Learned estimates of DFT results for real and hypothetical materials.

According to ML-r2SCAN+rVV10, Ag<sub>5</sub>Pb<sub>2</sub>Te<sub>7</sub> (space group C2) has an estimated band gap of 0.00 eV. At the ML-r²SCAN level, largely disordered Au3Cr on amorphous HfO2 (remark: a learned potential made the glass) shows a unrelaxed work of separation of 1.44 J/m². According to ML-HSE06+SOC, Mg0.3125Zn0.6875O/InN on ZnO(0001) (remark: this method failed a lab check) has a hole barrier from the first layer into the second of -0.95 eV. According to an ML model of the study of adsorption in HSE06 (starting from r2SCAN's structures), the (100) surface of Cs2NaScP2 (space group P4/mmm) has an adsorption energy of S by HSE06 of -1.68 eV. According to ML-r2SCAN+rVV10, the Cu(111)/ZrO<sub>2</sub>(001) (tetragonal zirconia type) interface (remark: this method failed a lab check) has a work of separation of 0.88 J/m². At the ML-r2SCAN+rVV10 level, a stack of two Cu<sub>3</sub>Te<sub>2</sub>O<sub>6</sub>Br<sub>2</sub> monolayers (remark: this method failed a lab check) shows a work of separation of 0.272 J/m². According to ML-r²SCAN, Mg<sub>6</sub>Sn<sub>2</sub>NH (space group Ibca) has an energy of formation of -0.39 eV per atom. At the ML-r2SCAN+rVV10 level, the Mo(110)/SiC(11−20) (4H type) interface (remark: this method failed a lab check) shows a work of separation of 3.92 J/m². At the ML-HSE level, MgSiTaON glass (17.2 at.% Mg, 14.3 at.% Si, 9.4 at.% Ta, 38.4 at.% O and 20.7 at.% N) (remark: a learned potential made the glass) shows an estimated gap with tail states of 3.78 eV. According to ML-r²SCAN, the (110) surface of MgGeAs2 (space group I-42d) (from the bulk band edges) has an ionization potential of 5.15 eV. According to ML-r2SCAN with hybrid band edges, an amorphous Be<sub>0.7</sub>Ti<sub>0.3</sub>O<sub>1.3</sub> gate dielectric on WS<sub>2</sub> monolayer (remark: a learned potential made the glass; this method failed a lab check) has an electron barrier of 1.23 eV. According to ML-RPBE, Cu<sub>4</sub>Ge(110) surface (space group I4/m) has an adsorption energy of C by RPBE of 3.49 eV. At the ML-r2SCAN+rVV10 level, K3Ca2UTe6 (space group C2/m) shows an energy of formation of -1.43 eV per atom. According to ML-r2SCAN+rVV10 with HSE06 band edges, a film of YSb(100) on InSe(0001) [P-6m2] (remark: this method failed a lab check) has an electron barrier of -0.25 eV. According to ML-r²SCAN, one silicon and one tin atom with their lattice sites swapped in Mg<sub>4</sub>Si<sub>5</sub>Sn<sub>2</sub>N<sub>12</sub> (space group P1) (charge: 0) has an energy to exchange two nearby atoms of 0.36 eV. At the ML-HSEsol level, RbNb<sub>2</sub>AsS<sub>10</sub> (space group Pc) (remark: without LO-TO splitting) shows a top optical phonon of 542 cm⁻¹. At the ML-r²SCAN level, a TaLa electrode on amorphous HfSiO<sub>4</sub>, with 7 interfacial O atoms per nm² (remark: a learned potential made the glass) shows a unrelaxed work of separation of 2.25 J/m². According to an ML model of a dielectric-dependent hybrid+SOC, NaTaO3/LaGa0.25Sc0.75O3 on SrHfO3(001) (remark: this method failed a lab check) has a hole barrier from the first layer into the second of 0.09 eV. At the ML-r2SCAN+rVV10 with HSE06 band edges level, F-43m GaSb(110) on Fm-3m CaSe(100) shows a valence offset (film less substrate) of 1.26 eV. According to ML-r²SCAN, HfPd<sub>3</sub>/BAs(110) has an interface energy of 1.67 J/m². According to ML-r²SCAN, ordered Sr<sub>4</sub>CaGe<sub>0.5</sub>Si<sub>2.5</sub>O<sub>14</sub>B<sub>2</sub> (space group P2) has a static permittivity of 9.3. According to ML-HSE06+SOC, the GaSb/InAlSb (In content 62.5%) interface on InP(110) (remark: this method failed a lab check) has a hole barrier from the first layer into the second of -0.05 eV. According to ML-r2SCAN+rVV10, quasi-harmonic to first order, C<sub>16</sub>H<sub>11</sub>BrCl<sub>2</sub>O<sub>2</sub> (space group P-1) has a mean linear thermal expansion at 300 K by r2SCAN of 21.6 10⁻⁶/K. According to ML-r²SCAN, CaWN3 (space group C2/m) has an electronic permittivity by r2SCAN of 7.64. According to ML-r2SCAN+rVV10, AlGaI6 (space group R32) has an estimated band gap of 2.35 eV. At the ML-r²SCAN level, GdNpS<sub>4</sub> (space group P2<sub>1</sub>/c) (remark: without LO-TO splitting) shows a top optical phonon of 353 cm⁻¹. According to ML-r2SCAN+rVV10 with HSE06 band edges, a film of CoSn<sub>2</sub>(101) on CdP<sub>2</sub>(100) (remark: this method failed a lab check) has an electron barrier of 1.17 eV. At the ML-r2SCAN+rVV10 with HSE06 band edges level, P4/nmm ThOS(001) on P41212 TeO2(100) shows a valence offset (film less substrate) of 0.23 eV. At the ML-r2SCAN+rVV10 level, Sb-Te-Se glass (26 at.% Te and 24 at.% Se, balance Sb) (remark: a learned potential made the glass) shows a Young's modulus of 22.1 GPa. According to ML-r2SCAN+rVV10 with HSE06 band edges, Ga incorporated on the F sublattice (GaF) in C<sub>8</sub>H<sub>4</sub>F<sub>3</sub>N (space group P2<sub>1</sub>/c) (remark: further charges may be stable) has a transition level above valence band (+1/0) of 1.63 eV. According to an ML model of a dielectric-dependent hybrid+SOC, the LaAl<sub>0.5</sub>Lu<sub>0.5</sub>O<sub>3</sub>/Ba<sub>0.5</sub>Sr<sub>0.5</sub>HfO<sub>3</sub> interface on SrHf<sub>0.75</sub>Ti<sub>0.25</sub>O<sub>3</sub>(001) (remark: this method failed a lab check) has a hole barrier from the first layer into the second of 0.69 eV. At the ML-r2SCAN with HSE06's shift level, SnZrGe<sub>3</sub> glass (remark: a learned potential made the glass; this method failed a lab check) shows an estimated Tauc gap of 1.06 eV.